Estimated by a model fitted to DFT

Q: What does ML-r2SCAN+rVV10 give for orthorhombic ruthenium diantimonide (101) grown on hexagonal barium nickelate (11-20)?
A: The work of separation is 1.3 J/m².